compound, space group, functional, E_coh with spin-orbit coupling [eV atom⁻¹]
TaLiIr2Sn2, Pm, ML-r2SCAN meta-GGA, 5.2
orthorhombic Cu2SnTe2S, Imm2, ML-r2SCAN meta-GGA, 3.2
tetragonal Hf8MnCu3, P4/mmm, ML-r2SCAN meta-GGA, 5.4
monoclinic Ho2Zr8Ni12Sb14Pt3, Pm, ML-r2SCAN meta-GGA, 4.7
tetragonal SbO(AsO4), P4/n, ML-r2SCAN meta-GGA, 4.2
cubic YbGe3, Pm-3m, ML-r2SCAN meta-GGA, 3.7
orthorhombic La8Mg4Sn9Pd, Ibam, ML-r2SCAN meta-GGA, 3.9
hexagonal YbAl2 (ytterbium dialuminide), P6/mmm, ML-r2SCAN meta-GGA, 3.5
LaGeIrC6N4O7, P3, ML-r2SCAN meta-GGA, 5.8
tetragonal Ba2Mg2Al3CuSn2, P-4m2, ML-r2SCAN meta-GGA, 3.1
trigonal Ta2Mn2AgTe7, P3m1, ML-r2SCAN+rVV10, 3.8
monoclinic Rb4Y3ScTe4Se4, P21/m, ML-r2SCAN+rVV10, 4.3